Approximate values from a learned model for materials that may not exist

Mg4MnS5 [I-4, No. 82] | ML-r2SCAN+rVV10, with HSE06's ε∞ | static relative permittivity 6.33
ZnFeF4 [Cmmm, No. 65] | ML-r2SCAN+U and HSE06 | static relative permittivity 7.3
Rb2Y2TeS3 [P3m1, No. 156] | ML-r2SCAN and r2SCAN+rVV10 | static relative permittivity 11.1
GdMoO4 [P-1, No. 2] | ML-r2SCAN and HSE06 | static relative permittivity 17.7
CeAcN2I [Cm, No. 8] | ML-r2SCAN+rVV10 and HSE06 | static relative permittivity 21.9
BaCaMoO3F4 [Fmm2] | ML-r2SCAN meta-GGA | static relative permittivity 10.8
Cs2Cu2TiGeS6 [C2, No. 5] | ML-r2SCAN meta-GGA | static relative permittivity 8.1
copper tantalum telluride [P-42m, No. 111] | ML-r2SCAN meta-GGA | static relative permittivity 8.9
Ag3SeI [R3] | ML-r2SCAN meta-GGA | static relative permittivity 14.1
Li2ZnGe [F-43m, No. 216] | ML-r2SCAN meta-GGA | static relative permittivity 33.6
Sr2CoMoO6 [Fm-3m, No. 225] | ML-r2SCAN+U and HSE06 | static relative permittivity 27.1
AgAlSi3O8 [P-1, No. 2] | ML-r2SCAN meta-GGA | static relative permittivity 5.89
Cu2TaMoO6 [P2_1/m, No. 11] | ML-r2SCAN+U, with HSE06's ε∞ | static relative permittivity 41.6
LiAlBr4 [P-42c] | ML-r2SCAN and r2SCAN+rVV10 | static relative permittivity 4.54
LuZn3Zr3Br21 [Pbca, No. 61] | ML-PBE0 | static relative permittivity 6.49
AlRhZrO5 [Pbca] | ML-r2SCAN meta-GGA | static relative permittivity 14.5